Formula & Symmetry & Theory & E$_{form}$ [eV atom⁻¹] \\
\hline
tetragonal Ca$_3$Ga$_6$Cu$_8$Ni$_4$ & I4/mcm & ML-r2SCAN meta-GGA & -0.30 \\
orthorhombic NiPt$_5$Al$_2$ & Pbam & ML-r2SCAN meta-GGA & -0.72 \\
hexagonal La$_6$V$_4$Fe$_3$Pd$_3$O$_{27}$ & P6$_3$mc & ML-r2SCAN meta-GGA & -2.59 \\
monoclinic TlBa$_2$F$_8$ & C2/m & ML-r2SCAN meta-GGA & -3.01 \\
orthorhombic Co$_2$Bi & Cmcm & ML-r2SCAN meta-GGA & 0.23 \\
tetragonal Rb$_3$Sr$_2$F$_7$ & I4/mmm & ML-r2SCAN+rVV10 & -3.52 \\
tetragonal La$_2$Hf$_3$Sn$_{10}$O$_5$ & P4/mbm & ML-r2SCAN+rVV10 & -1.59 \\
CaScNiGa2 & I-4m2 & ML-r2SCAN meta-GGA & -0.50 \\
RbAuTl4 & Pmma & ML-r2SCAN meta-GGA & -0.17 \\
rhombohedral Hg$_3$Ge$_4$BiOs$_4$ & R3m & ML-GGA-PBEsol & 0.14 \\
Sr2PdBe & P4332 & ML-r2SCAN meta-GGA & -0.28 \\
hexagonal ScMg$_2$Ga$_6$ & P6/mmm & ML-r2SCAN meta-GGA & -0.23 \\